Estimates, from a fitted model

ML-estimated modulus of rigidity [GPa]
La₂O₀.₀₅C₂.₅₁₆: 39.3
Al₀.₈Co₆.₃₂W₀.₃₅₂V₀.₅₂₈: 86
Cu₆Cd₅: 31.6
Cd₁₈Br₃Cl₂: 12.7
Ti3As: 66
Mn₀.₉Cd₀.₁F₂: 30.4
Nb0.522Cr0.3851Co0.0679Ni2.025: 95
MgSb (Pbca): 23.6
Mg₂B₀.₄₉Sn₀.₅Bi₀.₀₀₉₉In₀.₀₀₀₁: 32.9
As0.95Sb0.05F5 (P63/mmc): 5.7
PbSbNO₂: 37.4
BaFe₂As₀.₆₆P₁.₃₄: 51
La₀.₀₄Pr₀.₉₆B₅.₈₆: 111
V₀.₃Ti₀.₇: 31.7
Ga₆P: 35.9
CrHo₂Sb₂P₂: 37.0